Estimated by a model fitted to DFT

crystal; space group; case; theory; migration barrier [eV]
hexagonal silicon carbide; P6_3mc, no. 186; interstitial Co (Co_i) diffusion, 4H, neutral charge state; surrogate DFT-r2SCAN; 1.45
cubic cadmium telluride; F-43m, no. 216; interstitial Cr (Cr_i) diffusion, zinc-blende, 3+ charge state; ML-estimated DFT-r2SCAN; 0.86
cubic SiGe; F-43m, no. 216; interstitial vanadium diffusion, ordered zinc-blende, 1- charge state; ML-predicted DFT-r2SCAN; 1.2
YF3; Pnma; O migration by the vacancy mechanism, orthorhombic, on F's site, paired with a vacancy of F, charge +2; ML-estimated DFT-r2SCAN; 0.57
trigonal germania; P3_121, no. 152; interstitial N (N_i) diffusion, α-quartz, 3- charge state; surrogate DFT-HSE06; 1.59
SnO; P4/nmm; Te migration by the interstitial mechanism, tetragonal, charge +4; surrogate DFT-r2SCAN; 1.27
Si; Fd-3m; Mn migration by the vacancy mechanism, diamond-cubic, on Si's site, paired with a vacancy of Si, charge -2; ML-estimated DFT-HSE06; 1.61
monoclinic hafnia; P2_1/c, no. 14; vacancy-mediated C diffusion on the O sublattice, monoclinic, 2- charge state; surrogate DFT-r2SCAN; 3.12
NiSi2; Fm-3m; W migration by the vacancy mechanism, fluorite-type, on Ni's site, paired with a vacancy of Ni; ML-estimated DFT-r2SCAN; 3.43
rhombohedral aluminum oxide; R-3c, no. 167; vacancy-mediated Ag diffusion on the Al sublattice, corundum, 5- charge state; estimated DFT-r2SCAN; 2.34
cubic carbon; Fd-3m, no. 227; interstitial Co (Co_i) diffusion, diamond-cubic, 3+ charge state; surrogate DFT-HSE06; 1.86
rhombohedral LAO; R-3c, no. 167; interstitial N (N_i) diffusion, rhombohedral, 3- charge state; estimated DFT-HSE06; 1.75
cubic gallium arsenide; F-43m, no. 216; vacancy-mediated O diffusion on the As sublattice, zinc-blende, neutral charge state; surrogate DFT-r2SCAN; 2.58
cubic indium phosphide; F-43m, no. 216; interstitial Mo (Mo_i) diffusion, zinc-blende, 4+ charge state; surrogate DFT-r2SCAN; 1.84
AlAs; F-43m; Zr migration by the interstitial mechanism, zinc-blende, charge +1; ML-estimated DFT-r2SCAN; 2.19
cubic zinc selenide; F-43m, no. 216; vacancy-mediated In diffusion on the Zn sublattice, zinc-blende, 1- charge state; ML-estimated DFT-HSE06; 1.54
tetragonal titanium dioxide; P4_2/mnm, no. 136; interstitial Pd (Pd_i) diffusion, rutile, neutral charge state; ML-predicted DFT-HSE06; 0.79
cubic indium(III) oxide; Ia-3, no. 206; interstitial P (P_i) diffusion, bixbyite, 3+ charge state; ML-predicted DFT-HSE06; 1.61
cubic gallium phosphide; F-43m, no. 216; interstitial Pd (Pd_i) diffusion, zinc-blende, 1+ charge state; ML-predicted DFT-r2SCAN; 0.37
Al; Fm-3m; Fe migration by the vacancy mechanism, fcc, on Al's site, paired with a vacancy of Al; estimated DFT-r2SCAN; 1.07
hexagonal zinc oxide; P6_3mc, no. 186; interstitial Y (Y_i) diffusion, wurtzite, 3+ charge state; ML-predicted DFT-r2SCAN; 1.14
orthorhombic titanium disilicide; Fddd, no. 70; vacancy-mediated Sc diffusion on the Si sublattice, C54; ML-predicted DFT-r2SCAN; 1.64
trigonal silica; P3_221, no. 154; interstitial Bi (Bi_i) diffusion, α-quartz, 1+ charge state; ML-predicted DFT-r2SCAN; 0.48
cubic calcium fluoride; Fm-3m, no. 225; interstitial Ga (Ga_i) diffusion, fluorite-type, 3+ charge state; ML-estimated DFT-r2SCAN; 1.89